Machine-learning estimates, not calculations

formula, space group, system, functional, remark, result
orthorhombic F3Y, -, "diffusion of F-site Se via F vacancies, q=0", estimated r2SCAN meta-GGA, -, migration barrier 1.43 eV
zircon-type HfO4Si, -, Ge–N defect pair (Ge_Si–N_i), ML-estimated HSE06 hybrid DFT, shallow levels aren't counted, (2+/+) CTL below the CBM 5.37 eV
monoclinic HfO2, No. 14, P–W defect pair (P_O–W_Hf), surrogate HSE06 hybrid DFT, -, E_b for neutral defects (isolated defects minus complex) 2.35 eV
α-Al2O3, No. 167, Sn–Mn defect pair (Sn_Al–Mn_i), surrogate HSE06 hybrid DFT, shallow levels aren't counted, (3+/2+) CTL above the VBM 2.85 eV